{"compound": "Ni16Ag8Ir7W", "space_group": "Pnma", "method": "ML-DFT-r2SCAN", "E_form [eV atom⁻¹]": 0.1}
{"compound": "1L ZrS2/Rh(111) interface", "method": "ML-r2SCAN+rVV10", "unrelaxed separation energy per unit area [J m-2]": 1.9}
{"compound": "orthorhombic Sr2Pd5As3", "space_group": "Ibam", "method": "ML-DFT-r2SCAN", "estimated band gap [eV]": 0.0}
{"compound": "monoclinic Ca3Ga8IrO16", "space_group": "Cm", "method": "ML-DFT-HSE06", "estimated band gap [eV]": 2.0}
{"compound": "rhombohedral ordered MgTe0.2Se0.6S0.2(10-14) surface", "space_group": "R3m", "method": "ML-r2SCAN+rVV10", "E_surf [J m-2]": 0.6}
{"compound": "ScRh3/6H-SiC(000-1) interface", "method": "ML-r2SCAN with HSE06 band edges", "remark": "this method failed a lab check", "Schottky barrier to the conduction band [eV]": 0.9}
{"compound": "monoclinic Sc3TaV2C6", "space_group": "C2/m", "method": "ML-DFT-r2SCAN", "unscreened plasma frequency [eV]": 3.4}
{"compound": "monoclinic CaSr(CN2)Cl2", "space_group": "Cm", "method": "ML-DFT-r2SCAN", "electron effective mass m* [m_e]": 0.6}
{"compound": "a-Ga-Si-O-N (cation ratio Ga:Si = 57:43, N/(N+O) = 0.26)", "method": "ML-r2SCAN with HSE06's shift", "remark": "a learned potential made the glass; this method failed a lab check", "estimated Tauc-plot optical bandgap [eV]": 3.9}
{"compound": "YAg(100)/Ca2Al2O5(010) interface", "method": "ML-r2SCAN+rVV10", "remark": "this method failed a lab check", "interface separation energy [J m-2]": 2.1}
{"compound": "hexagonal aluminium antimonide(0001) surface", "space_group": "P6_3/mmc", "method": "ML-DFT-r2SCAN", "work function φ [eV]": 5.0}
{"compound": "amorphous Ta42As35La23 oxynitride with 5% N", "method": "ML-DFT-r2SCAN", "remark": "a learned potential made the glass", "formation energy [eV atom⁻¹]": -2.7}
{"compound": "TiTa deposited on a-Al2O3", "method": "ML-DFT-r2SCAN", "remark": "a learned potential made the glass", "unrelaxed interfacial separation energy per unit area [J m-2]": 3.7}
{"compound": "trigonal NbAlB4", "space_group": "P-31m", "method": "ML-DFT-r2SCAN", "E_form [eV atom⁻¹]": -0.4}
{"compound": "V12Sb3Pd6Au3C10", "space_group": "P4mm", "method": "ML-DFT-r2SCAN", "estimated band gap [eV]": 0.0}
{"compound": "hexagonal Rh2Zn3Sn2", "space_group": "P6_3/mmc", "method": "ML-DFT-r2SCAN", "estimated band gap [eV]": 0.0}
{"compound": "rhombohedral TbNdO2", "space_group": "R3m", "method": "ML-DFT-r2SCAN", "remark": "4f levels left out", "estimated band gap [eV]": 0.0}
{"compound": "TaAl3/InP(001) interface", "method": "ML-r2SCAN with HSE06 band edges", "remark": "this method failed a lab check", "Schottky barrier to the conduction band [eV]": 0.2}
{"compound": "a-Al-Zr-O-N (cation ratio Al:Zr = 94:6, N/(N+O) = 0.06)", "method": "ML-DFT-r2SCAN", "remark": "a learned potential made the glass", "DC dielectric constant": 9}
{"compound": "monoclinic ThS2Cl2(11-2) surface", "space_group": "C2/m", "method": "ML-r2SCAN+rVV10", "ionization potential (IP) [eV]": 6.1}
{"compound": "trigonal ThPu2O6", "space_group": "P-3m1", "method": "ML-r2SCAN+U", "estimated band gap [eV]": 1.4}
{"compound": "monoclinic uranium difluoride dioxide", "space_group": "P2/c", "method": "ML-r2SCAN and r2SCAN+rVV10", "low-frequency dielectric constant": 8}
{"compound": "orthorhombic Ba3As4P", "space_group": "Pnma", "method": "ML-r2SCAN+rVV10", "E_form [eV atom⁻¹]": -1.0}
{"compound": "1L HfSe2/TaSe2 interface", "method": "ML-r2SCAN+rVV10 with HSE06 band edges", "remark": "this method failed a lab check", "Schottky barrier to the conduction band [eV]": 0.8}